According to ML-r2SCAN+rVV10, amorphous Hf66Mo22Ca12 oxide (remark: a learned potential made the glass) has a formation energy of -3.3 eV/atom.
According to ML-r2SCAN+rVV10 with HSE06 band edges, La replacing Sr in strontium indium selenide SrIn$_{2}$Se$_{4}$ (Fddd) (under the most favorable growth conditions for the defect) (remark: further charges may be stable) has a formation energy with Fermi level in mid gap of -0.2 eV.
According to ML-r2SCAN with HSE06 band edges, PtGe on AlN(0001) (remark: this method failed a lab check) has an electron barrier of 3.0 eV.
At the ML-r2SCAN+rVV10 with HSE06 band edges level, W(110)/corundum-structured Ga$_{2}$O$_{3}$(0001) shows an electron barrier of 1.2 eV.
At the ML-r²SCAN level, Sc$_{9}$Cu$_{5}$Se$_{2}$O$_{21}$ (P-1) shows an estimated band gap of 0.5 eV.
According to ML-r²SCAN, CaCr$_{6}$Sn intermetallic (Pmma) has a bulk modulus of 60 GPa.
According to ML-r2SCAN+rVV10, SrC$_{4}$H$_{4}$O$_{6}$·H$_{2}$O (P2$_{1}$) has a bulk modulus of 38 GPa.
According to ML-PBEsol, the (100) face of InRhBi$_{2}$ intermetallic (I-42d) has a work function of 4.1 eV.
According to ML-r2SCAN on a learned potential's paths, Ca hopping between interstitial positions in calcium zinc phosphide Ca$_{2}$ZnP$_{2}$ (P2$_{1}$/c) (ion charge: 3, path: the easiest) has a migration barrier of 0.6 eV.
At the ML-r2SCAN+rVV10 with HSE06 band edges level, Rb$_{2}$S(111) covered by KAgO(101) shows a valence offset (film less substrate) of -0.1 eV.
At the ML model of a dielectric-dependent hybrid with spin–orbit coupling level, the junction between SrHf$_{x}$Ge$_{1-x}$O$_{3}$ (x = 0.5) and SrZrO$_{3}$, coherently strained to (001)-oriented Ba$_{0.5}$Sr$_{0.5}$TiO$_{3}$ (remark: this method failed a lab check) shows an electron barrier from the first layer into the second of -1.0 eV.
At the ML-r2SCAN+rVV10 level, amorphous Al68La32 oxynitride with 25% N (remark: a learned potential made the glass) shows a Young's modulus of 117 GPa.
At the ML-r2SCAN+rVV10 with HSE06 band edges level, interstitial As in Ra2MgAs2 (Cmc21) (in the growth that favours it most) (remark: further charges may be stable) shows a formation energy with Fermi level in mid gap of 1.5 eV.
According to ML-r²SCAN, a lanthanum orthotellurate(100) slab (P4$_{2}$/mnm) has a surface energy of 0.9 J/m².
According to ML-r2SCAN+U, CeBrH$_{2}$ (Cc) has a formation energy of -1.3 eV per atom.
According to ML-r2SCAN with HSE06 band edges, N replacing O in calcium niobium oxide CaNb$_{2}$O$_{4}$ (Pbcm) (under the most favorable growth conditions for the defect) (remark: further charges may be stable) has a formation energy with Fermi level in mid gap of 0.1 eV.
According to ML-r²SCAN, amorphous La$_{2}$O$_{3}$-MgO-Ta$_{2}$O$_{5}$ (molar ratio 42.3:54:3.6) (remark: a learned potential made the glass) has a formation energy of -3.2 eV/atom.
According to ML-HSE06, ordered Na$_{0.125}$Li$_{1.875}$O (F-43m) has an estimated band gap of 6.3 eV.
According to ML-r²SCAN, a pair of Hf_C and C_Hf antisite defects in HfCO$_{4}$ (P-1) (charge: 0) has an energy to exchange two nearby atoms of 4.6 eV.
According to an ML model of a dielectric-dependent hybrid with spin–orbit coupling, the junction between β-(In$_{x}$Ga$_{1-x}$)$_{2}$O$_{3}$ (x = 0.125) and β-(Al$_{x}$Ga$_{1-x}$)$_{2}$O$_{3}$ (x = 0.625), coherently strained to (−201)-oriented β-Ga$_{2}$O$_{3}$ (remark: this method failed a lab check) has an electron barrier from the first layer into the second of 1.1 eV.
According to ML-r2SCAN+rVV10, a trigonal La$_{2}$O$_{3}$(0001)/SrH$_{2}$(100) stack (remark: this method failed a lab check) has a work of separation of 1.1 J/m².
According to ML-HSE06, the gadolinium cobalt sulfide GdCoS (P6$_{3}$mc) has an estimated band gap of 0.1 eV.
At the ML-r2SCAN with HSE06 band edges level, 4H-SiC(0001) covered by Y$_{2}$Au (remark: this method failed a lab check) shows an electron barrier of 1.2 eV.
According to ML-r²SCAN, Ca$_{5}$Ag$_{4}$Zr intermetallic (P4/mmm) has a bulk modulus of 40 GPa.
According to ML-r2SCAN+rVV10, BiSb3O4Br4 (Amm2) has an electron effective mass of 0.4 electron masses.
According to ML-r²SCAN, a Sr$_{5}$Ge$_{2}$P(110) slab (I4/mcm) has a work function of 2.2 eV.
According to ML-r²SCAN, the crystalline Ta$_{3}$HfC$_{4}$/a-Al$_{2}$O$_{3}$ interface (remark: a learned potential made the glass) has a unrelaxed work of separation of 1.4 J/m².
According to ML-HSE06, MgP4O12 (P21) has an estimated band gap of 4.5 eV.
According to ML-r²SCAN, Pd$_{3}$In intermetallic (P6$_{3}$/mmc) (remark: without LO-TO splitting) has a highest zone-center phonon of 200 cm⁻¹.
According to ML-r2SCAN+rVV10, the Nb(110)–monolayer SnO interface has a unrelaxed work of separation of 1.6 J/m².
At the ML-vdW-DF-cx level, Er2MgSb4 (P-4m2) shows a formation energy of -0.7 eV per atom.
According to ML-r2SCAN+U, the francium potassium vanadium fluoride Fr$_{2}$KV$_{3}$F$_{12}$ (R-3) (temp. 300 K) has an isotopically pure lattice thermal conductivity of 1.0 W/(m K).